C<sub>19</sub>H<sub>14</sub>NP (space group P-1, triclinic) by ML-r²SCAN+rVV10 → electron effective mass m<sub>n</sub>* (density of states) 5.7 m_e
SrAg2SnSeS3 (space group C2/c) by ML-r²SCAN+rVV10 → electron effective mass m<sub>n</sub>* (density of states) 0.28 m_e
Sr3Mg2Au2P4 (space group P-3m1) by ML-r2SCAN → electron effective mass m<sub>n</sub>* (density of states) 0.84 m_e
SrCo<sub>2</sub>O<sub>4</sub> (space group P4<sub>2</sub>/mcm, tetragonal) by ML-r2SCAN → electron effective mass m<sub>n</sub>* (density of states) 5.8 m_e
YSc<sub>2</sub>CrO<sub>6</sub> (space group P1, triclinic) by ML-r²SCAN+U → electron effective mass m<sub>n</sub>* (density of states) 5.1 m_e
Cu<sub>3</sub>Zn(OH)<sub>6</sub>Br<sub>2</sub> (space group P-3m1, trigonal) by ML-r²SCAN+rVV10 → electron effective mass m<sub>n</sub>* (density of states) 12.6 m_e
HoAgTe2 (space group P212121) by ML-r2SCAN → electron effective mass m<sub>n</sub>* (density of states) 1.23 m_e
Ba3CaCl8 (space group I4/mmm) by ML-r²SCAN+rVV10 → electron effective mass m<sub>n</sub>* (density of states) 1.20 m_e
Si<sub>19</sub>H<sub>15</sub>FO<sub>2</sub> (space group P-1, triclinic) by ML-r²SCAN+rVV10 → electron effective mass m<sub>n</sub>* (density of states) 2.48 m_e
K2Pd(NO3)4 (space group P21/c) by ML-r2SCAN → electron effective mass m<sub>n</sub>* (density of states) 18.3 m_e
LaPdSbO<sub>6</sub> (space group P312, trigonal) by ML-r2SCAN → electron effective mass m<sub>n</sub>* (density of states) 5.7 m_e
Ti<sub>4</sub>GeO<sub>10</sub> (space group P-1, triclinic) by ML-r2SCAN → electron effective mass m<sub>n</sub>* (density of states) 3.0 m_e
cobalt metastannate (CoSnO<sub>3</sub>) (space group Pbca, orthorhombic) by ML-r²SCAN+U → electron effective mass m<sub>n</sub>* (density of states) 0.29 m_e
Te<sub>16</sub>H<sub>11</sub>Cl<sub>4</sub>CsO<sub>6</sub> (space group P-1, triclinic) by ML-r²SCAN+rVV10 → electron effective mass m<sub>n</sub>* (density of states) 2.57 m_e
ScNbF7 (space group C2/m) by ML-r²SCAN+rVV10 → electron effective mass m<sub>n</sub>* (density of states) 5.8 m_e
C16H17BrO2Sn (space group Cc) by ML-r²SCAN+rVV10 → electron effective mass m<sub>n</sub>* (density of states) 7.1 m_e
Rb<sub>2</sub>Ag<sub>2</sub>InO<sub>4</sub> (space group P-1, triclinic) by ML-r²SCAN+U → electron effective mass m<sub>n</sub>* (density of states) 4.9 m_e
Li<sub>2</sub>OsF<sub>6</sub> (space group P-3m1, trigonal) by ML-r2SCAN → electron effective mass m<sub>n</sub>* (density of states) 22.8 m_e
Te2OCl8 (space group C2/m) by ML-r²SCAN+rVV10 → electron effective mass m<sub>n</sub>* (density of states) 3.3 m_e
Ba<sub>2</sub>Y<sub>2</sub>O<sub>5</sub> (space group Pnma, orthorhombic) by ML-r2SCAN → electron effective mass m<sub>n</sub>* (density of states) 0.60 m_e
Ba<sub>2</sub>Ra<sub>2</sub>SrCaSb<sub>4</sub> (space group P2<sub>1</sub>/c, monoclinic) by ML-r²SCAN+rVV10 → electron effective mass m<sub>n</sub>* (density of states) 0.59 m_e
C13H10BrClN2PdO (space group P-1) by ML-r²SCAN+rVV10 → electron effective mass m<sub>n</sub>* (density of states) 7.8 m_e
KVWO<sub>6</sub> (space group P-1, triclinic) by ML-r2SCAN → electron effective mass m<sub>n</sub>* (density of states) 9.3 m_e
Si<sub>4</sub>H<sub>7</sub>CuO<sub>5</sub> (space group Cmcm, orthorhombic) by ML-r²SCAN+rVV10 → electron effective mass m<sub>n</sub>* (density of states) 1.53 m_e